P4/mmm PdHg(110) on P63/mmc BN(0001) | ML-r2SCAN+rVV10 with HSE06 band edges (remark: this method failed a lab check) | Schottky barrier Φn: 2.8 eV
cubic SrS(100) grown on tetragonal YPO4(100) | ML-r2SCAN+rVV10 (remark: this method failed a lab check) | interface separation energy: 0.7 J m-2
rhombohedral Cr4MnTe8 (0001) (#166) | ML-DFT (r2SCAN) | vacuum work function: 4.6 eV
trigonal AlZn2KS4 (#154) | ML-HSE06+D3 | formation energy from the elements: -1.1 eV/atom
tetragonal Ag3Na2Cs2GeTe2I7 (#111) | ML-r2SCAN+rVV10 | estimated energy gap: 0.6 eV
monoclinic SrLiB3S6 (#9), missing boron atom | ML-r2SCAN with HSE06 band edges (remark: further charges may be stable) | acceptor ionization energy (0/-): 1.7 eV
tetragonal MgYSbO (#129) | ML-DFT (r2SCAN) (remark: without LO-TO splitting) | highest phonon wavenumber at q = 0 (without LO–TO splitting): 459 cm-1
cubic beryllium molybdate (BeMoO4) (#216), (110) face | ML-DFT-PBEsol | ionization energy: 8.5 eV
Ag2Ti3O8 (C2/m) | ML-DFT (r2SCAN) | modulus of rigidity: 37 GPa
monoclinic AlZrCa2O6 (#14) | ML-DFT (r2SCAN) | modulus of rigidity: 72 GPa
tetragonal PdTa2 (110) (#136) | ML-DFT (r2SCAN) | vacuum work function: 4.1 eV
CuPd(110) bonded to SnO2(110) (rutile structure) | ML-r2SCAN+rVV10 with HSE06 band edges | Schottky barrier Φn: 0.0 eV